Machine-learning estimates for materials that may not exist (not calculations)

formula, space group, system, theory, remark, result
HgZn3, Pm-3m, -, "ML-r2SCAN, quasi-harmonic to first order", -, mean linear thermal expansion at 300 K by r2SCAN 28.5 10⁻⁶/K
Ba4HfGaCu3Rh3, Imma, (100) surface, ML-r2SCAN, -, work function 2.37 eV
Sr2YGaSe5, Cmc21, -, ML-r2SCAN+rVV10, -, estimated band gap 1.58 eV
NaNdPb2Se5Sn, P1, (1-10)-oriented surface, ML-r2SCAN, -, surface energy 0.29 J/m2
CuSe4SnZn, Imma, -, ML-r2SCAN+U, -, estimated band gap 0.00 eV
amorphous Ge27Te26S47 (at.%), -, -, ML-r2SCAN+D3, a learned potential made the glass, estimated gap without tail states 1.57 eV
"CaMoO4 (001) with a HoNiSb (110) overlayer, lattice match 2", -, -, ML-r2SCAN+rVV10 with HSE06 band edges, 4f levels left out, valence offset (film less substrate) 4.33 eV
BiAlO3, I4/m, -, ML-r2SCAN, -, electronic permittivity by r2SCAN 4.55
Ti2Ga on InP(110), -, -, ML-r2SCAN, -, interface energy -0.06 J/m²
CsO8Ru4, I4/m, (110)-oriented surface, ML-r2SCAN, -, surface energy 0.89 J/m2
Cu2O5ScY, P3m1, "(01-12)-oriented surface, from the bulk band edges", ML-r2SCAN, -, ionization potential 4.82 eV
O8Pb2Ti3, C2/m, "point defect Tl_Pb, in the growth that favours it most", ML-r2SCAN+rVV10 with HSE06 band edges, further charges may be stable, formation energy with Fermi level in mid gap -0.02 eV